Surrogate-model predictions

ML-estimated r2SCAN+rVV10 run on Sb (0001) (R-3m)/Nb3Au (111) (Pm-3n) interface finished: work of separation W_sep = 2.4 J m-2
ML-estimated r2SCAN+rVV10 run on Pm-3n Mo3Ge(100) on Pnma ScAlO3(100) (remark: this method failed a lab check: work of separation) finished: work of separation W_sep = 1.9 J m-2
ML-estimated r2SCAN+rVV10 run on KHoS2 (10-14) (R-3m)/InAs (110) (F-43m) interface finished: work of separation W_sep = 0.5 J m-2
ML-estimated r2SCAN+rVV10 run on NiAl (110) (Pm-3m)/Tl (10-10) (P63/mmc) interface finished: work of separation W_sep = 1.4 J m-2